Machine-learning estimates, not calculations

| crystal | method | remark | work of separation [J m-2] |
|---|---|---|---|
| Fddd TiGe2(111)/P4/mbm Mo3B2(100) | ML-predicted r2SCAN+rVV10 | - | 3.86 |
| P6/mmm NbAu2(10-10) on Pm-3m NbRh3(111) | ML-predicted r2SCAN+rVV10 | - | 5.17 |
| CoAl(110) deposited on Ti-terminated Ti5Si3(0001) | ML-predicted r2SCAN+rVV10 | this method has passed no lab check, and failed one on pairs that react | 3.12 |
| F-43m CdS(110)/Fm-3m LaP(100) | ML-predicted r2SCAN+rVV10 | - | 0.7 |
| TiAl(101) on ZnGa2O4(001) (spinel structure) | ML-predicted r2SCAN+rVV10 | this method failed a lab check: a work of adhesion's change between two substrates | 1.72 |
| Fm-3m K2SnCl6(110)/R3m InSe(0001) | ML-predicted r2SCAN+rVV10 | - | 0.14 |
| Pm-3m YAg(110)/P-31m CdAs2O6(10-10) | ML-predicted r2SCAN+rVV10 | this method failed a lab check: work of separation | 4.34 |
| I-43d Cu15Si4(100)/Pm-3m Ti3AlC(100) | ML-predicted r2SCAN+rVV10 | - | 3.1 |